{"formula": "a-In8Se74Zr18", "xc": "ML-r2SCAN with HSE06's shift", "remark": "a learned potential made the glass; this method failed a lab check", "estimated Tauc gap [eV]": 1.50}
{"formula": "a-ZrO2-TiO2-Bi2O3-HfO2 (19.5 mol% TiO2, 8.1 mol% Bi2O3 and 7.6 mol% HfO2, balance ZrO2)", "xc": "ML-r2SCAN with HSE06's shift", "remark": "a learned potential made the glass; this method failed a lab check", "estimated Tauc gap [eV]": 4.11}
{"formula": "a-TiO2-SiO2-La2O3-HfO2 (19.9 mol% SiO2, 8.4 mol% HfO2 and 4.7 mol% La2O3, balance TiO2)", "xc": "ML-r2SCAN with HSE06's shift", "remark": "a learned potential made the glass; this method failed a lab check", "estimated Tauc gap [eV]": 4.23}
{"formula": "amorphous As84Al16 oxynitride with 20% N", "xc": "ML-r2SCAN with HSE06's shift", "remark": "a learned potential made the glass; this method failed a lab check", "estimated Tauc gap [eV]": 3.89}
{"formula": "amorphous Y75Ca20Ti5 oxide", "xc": "ML-r2SCAN with HSE06's shift", "remark": "a learned potential made the glass; this method failed a lab check", "estimated Tauc gap [eV]": 4.75}
{"formula": "a-ZrO2-BaO-TiO2 (18 mol% BaO and 14 mol% TiO2, balance ZrO2)", "xc": "ML-r2SCAN with HSE06's shift", "remark": "a learned potential made the glass; this method failed a lab check", "estimated Tauc gap [eV]": 4.69}
{"formula": "amorphous Zr50Bi30Nb20 oxide", "xc": "ML-r2SCAN with HSE06's shift", "remark": "a learned potential made the glass; this method failed a lab check", "estimated Tauc gap [eV]": 3.89}
{"formula": "amorphous Nb33Te30Pb28Si9 oxide", "xc": "ML-r2SCAN with HSE06's shift", "remark": "a learned potential made the glass; this method failed a lab check", "estimated Tauc gap [eV]": 3.79}
{"formula": "a-Pb25Se19Te56", "xc": "ML-r2SCAN with HSE06's shift", "remark": "a learned potential made the glass; this method failed a lab check", "estimated Tauc gap [eV]": 0.70}
{"formula": "a-Hf0.85Sc0.11Si0.04OxNy (N/(N+O) = 0.1)", "xc": "ML-r2SCAN with HSE06's shift", "remark": "a learned potential made the glass; this method failed a lab check", "estimated Tauc gap [eV]": 4.39}
{"formula": "Ge39In14W47 metallic glass", "xc": "ML-r2SCAN with HSE06's shift", "remark": "a learned potential made the glass; this method failed a lab check", "estimated Tauc gap [eV]": 2.01}
{"formula": "a-SiO2-B2O3-TiO2-Al2O3 (18.7 mol% TiO2, 15.6 mol% B2O3 and 9.4 mol% Al2O3, balance SiO2)", "xc": "ML-r2SCAN with HSE06's shift", "remark": "a learned potential made the glass; this method failed a lab check", "estimated Tauc gap [eV]": 4.71}
{"formula": "a-Se53Te47", "xc": "ML-r2SCAN with HSE06's shift", "remark": "a learned potential made the glass; this method failed a lab check", "estimated Tauc gap [eV]": 0.71}
{"formula": "a-La0.56Si0.44OxNy (N/(N+O) = 0.27)", "xc": "ML-r2SCAN with HSE06's shift", "remark": "a learned potential made the glass; this method failed a lab check", "estimated Tauc gap [eV]": 4.16}
{"formula": "amorphous Fe50B40Si10 oxynitride with 22% N", "xc": "ML-r2SCAN with HSE06's shift", "remark": "a learned potential made the glass; this method failed a lab check", "estimated Tauc gap [eV]": 3.93}
{"formula": "a-Si0.43Al0.41B0.16OxNy (N/(N+O) = 0.45)", "xc": "ML-r2SCAN with HSE06's shift", "remark": "a learned potential made the glass; this method failed a lab check", "estimated Tauc gap [eV]": 5.14}
{"formula": "amorphous Sb19Ga17Se61S3", "xc": "ML-r2SCAN with HSE06's shift", "remark": "a learned potential made the glass; this method failed a lab check", "estimated Tauc gap [eV]": 1.40}
{"formula": "amorphous Hf51Si21Ba16Zr12 oxide", "xc": "ML-r2SCAN with HSE06's shift", "remark": "a learned potential made the glass; this method failed a lab check", "estimated Tauc gap [eV]": 5.60}
{"formula": "amorphous Hf60Mo17Y16Si7 oxide", "xc": "ML-r2SCAN with HSE06's shift", "remark": "a learned potential made the glass; this method failed a lab check", "estimated Tauc gap [eV]": 4.04}
{"formula": "a-SiO2-B2O3-ZnO-Al2O3 (23.2 mol% ZnO, 14 mol% B2O3 and 7.9 mol% Al2O3, balance SiO2)", "xc": "ML-r2SCAN with HSE06's shift", "remark": "a learned potential made the glass; this method failed a lab check", "estimated Tauc gap [eV]": 5.33}
{"formula": "a-La2O3-Sc2O3-ZrO2-Al2O3 (27.6 mol% La2O3, 20.3 mol% Sc2O3 and 14.6 mol% Al2O3, balance ZrO2)", "xc": "ML-r2SCAN with HSE06's shift", "remark": "a learned potential made the glass; this method failed a lab check", "estimated Tauc gap [eV]": 5.37}
{"formula": "a-As40Ge25Te35", "xc": "ML-r2SCAN with HSE06's shift", "remark": "a learned potential made the glass; this method failed a lab check", "estimated Tauc gap [eV]": 0.61}
{"formula": "a-Ga21S26Se43Te10", "xc": "ML-r2SCAN with HSE06's shift", "remark": "a learned potential made the glass; this method failed a lab check", "estimated Tauc gap [eV]": 1.14}
{"formula": "a-TiO2-Ta2O5-Bi2O3 (25.8 mol% Ta2O5 and 3.2 mol% Bi2O3, balance TiO2)", "xc": "ML-r2SCAN with HSE06's shift", "remark": "a learned potential made the glass; this method failed a lab check", "estimated Tauc gap [eV]": 4.13}